Properties predicted by machine learning for materials that may not exist

SnO(MoO4) (C2/c, No. 15) by ML-DFT-r2SCAN → electron density of states mass 2.2 m_e
FrNb(PO4)2 (P-1, No. 2) by ML-DFT-r2SCAN → electron density of states mass 5 m_e
KRbRa2H6 (P-3m1) by ML-DFT-r2SCAN → electron density of states mass 1.1 m_e
CsKLi2MgZnF8 (Imma, No. 74) by ML-DFT-r2SCAN → electron density of states mass 0.6 m_e
(N6H4O2)(N6I2F4) (P-1, No. 2) by ML-r2SCAN+rVV10 → electron density of states mass 8 m_e
Sr2HgTiS5 (P3m1, No. 156) by ML-DFT-r2SCAN → electron density of states mass 2.5 m_e
In2Re2WSO16 (P3m1, No. 156) by ML-r2SCAN+rVV10 → electron density of states mass 10 m_e
KPbScBr6 (P-31c, No. 163) by ML-r2SCAN+rVV10 → electron density of states mass 23 m_e
SbMoO4 (P2_1/c, No. 14) by ML-DFT-r2SCAN → electron density of states mass 1.8 m_e
PuH2I (R3m, No. 160) by ML-r2SCAN+rVV10 → electron density of states mass 14 m_e
Na2AgPBr2Cl6 (P63) by ML-r2SCAN+rVV10 → electron density of states mass 1.2 m_e
Pb2ZnSi2O7 (P4_2/mnm, No. 136) by ML-DFT-r2SCAN → electron density of states mass 0.7 m_e
CoMnYS3 (Cmcm, No. 63) by ML-DFT-r2SCAN → electron density of states mass 2.6 m_e
Eu(OH)Cl (C2/m) by ML-DFT-r2SCAN → electron density of states mass 0.3 m_e
Yb(IO3)3 (P2_1/c, No. 14) by ML-DFT-r2SCAN → electron density of states mass 19 m_e
ReSeS (C2, No. 5) by ML-DFT-r2SCAN → electron density of states mass 1.6 m_e